# Predictions of a model fitted to DFT for real and hypothetical materials (not calculations)

- amorphous Sb₂₀B₉S₇₁: an ML model of a learned potential density (d) 3.11 g/cm3